Estimated by a model fitted to DFT

I41/amd Sn(101) on Cmcm Pd3S(001) by ML-r²SCAN+rVV10 → W_sep 2.67 J m⁻²
film of LaRu2(110) on TaRu(101) by ML-r²SCAN+rVV10 → W_sep 4.29 J m⁻²
film of Sc3InN(110) on AgGaTe2(110) by ML-r²SCAN+rVV10 (remark: this method failed a lab check: work of separation) → W_sep 2.17 J m⁻²
film of InI(001) on RbCaF3(100) by ML-r²SCAN+rVV10 → W_sep 0.35 J m⁻²
F-43m BAs(110) on P2/c InTaO4(010) by ML-r²SCAN+rVV10 → W_sep 1.5 J m⁻²
film of Nb3Al2C(110) on Ta3Al2C(110) by ML-r²SCAN+rVV10 → W_sep 6.02 J m⁻²
film of Ni3Si(100) on Ag2ZnSnS4(001) by ML-r²SCAN+rVV10 (remark: this method failed a lab check: work of separation) → W_sep 2.89 J m⁻²
Fd-3m Ge(110) on I4/mmm Sr3Ti2O7(001) by ML-r²SCAN+rVV10 → W_sep 0.77 J m⁻²
film of PdCu3(100) on NbGe2(0001) by ML-r²SCAN+rVV10 → W_sep 3.31 J m⁻²
film of ThRh3(110) on cubic C(110) by ML-r²SCAN+rVV10 (remark: this method failed a lab check: work of separation) → W_sep 4.73 J m⁻²
film of ZrB12(100) on CdO(100) by ML-r²SCAN+rVV10 (remark: this method failed a lab check: work of separation) → W_sep 1.84 J m⁻²
Li(110) deposited on Ca-terminated CaTiO3(010) by ML-r²SCAN+rVV10 (remark: this method failed a lab check: a work of adhesion's change between two substrates) → W_sep 1.02 J m⁻²